Estimates for ideal, clean interfaces

Formula	Theory	Remark	Work of separation [J/m2]
Lu (0001)/YAg (100) interface	ML-estimated r²SCAN+rVV10	-	2.49
Ta₂AlC (0001)/Ti₃SiC₂ (0001) interface	ML-estimated r²SCAN+rVV10	-	6.09
Mo₂B (211)/V (100) interface	ML-estimated r²SCAN+rVV10	-	4.95
Hf (0001)/VIr₃ (100) interface	ML-estimated r²SCAN+rVV10	-	6.4
Pt₂Si (101)/YB₄ (100) interface	ML-estimated r²SCAN+rVV10	-	2.92
Fd-3m NdPt2(110) on R-3m Sb(0001)	ML-estimated r²SCAN+rVV10	-	1.65
CaAg (001)/SrWO₄ (001) interface	ML-estimated r²SCAN+rVV10	this method failed a lab check: work of separation	0.87
LaTe (100)/Ga₂Se₃ (010) interface	ML-estimated r²SCAN+rVV10	this method failed a lab check: work of separation	1.37
MoGe₂ (100)/Cu₃Al (001) interface	ML-estimated r²SCAN+rVV10	-	2.81
Pm-3m Ti3AlC(100) on P4/nmm AgLaOS(001)	ML-estimated r²SCAN+rVV10	this method failed a lab check: work of separation	2.58
VIr₃ (100)/HfW₂ (111) interface	ML-estimated r²SCAN+rVV10	-	6.44
Fm-3m Rb2Se(111) on Fdd2 PdF4(100)	ML-estimated r²SCAN+rVV10	-	1.84
FePt (101)/cubic La (111) interface	ML-estimated r²SCAN+rVV10	-	3.54
P63mc MoN(11-20) on P21/c MoO2(010)	ML-estimated r²SCAN+rVV10	-	2.49
Ir (001)/antifluorite-structured Na₂O (110) interface	ML-estimated r²SCAN+rVV10	this method failed a lab check: a work of adhesion's change between two substrates	1.72
Zr (0001)/cubic perovskite-structured KTaO₃ (110) interface	ML-estimated r²SCAN+rVV10	this method failed a lab check: a work of adhesion's change between two substrates	2.25
body-centered cubic W (110)/Sm₂O₂Se (01-11) interface	ML-estimated r²SCAN+rVV10	this method failed a lab check: work of separation	1.9
TaMoN (001)/HfS₂ (0001) interface	ML-estimated r²SCAN+rVV10	this method failed a lab check: work of separation	1.13
Pm-3m Cu3Au(100) on Pm-3n Nb3Te(100)	ML-estimated r²SCAN+rVV10	-	3.23
I41/amd TaBO4(100) on Pnma SrH2(011)	ML-estimated r²SCAN+rVV10	-	1.56
LuRh₂ (110)/Po (100) interface	ML-estimated r²SCAN+rVV10	-	2.31
Ti₅Si₄ (100)/Sm₂O₂S (0001) interface	ML-estimated r²SCAN+rVV10	this method failed a lab check: work of separation	2.16
K (110)/wolframite-structured InTaO₄ (−111) interface	ML-estimated r²SCAN+rVV10	this method failed a lab check: a work of adhesion's change between two substrates	0.99
LuRh₂ (111)/Ca (111) interface	ML-estimated r²SCAN+rVV10	-	2.83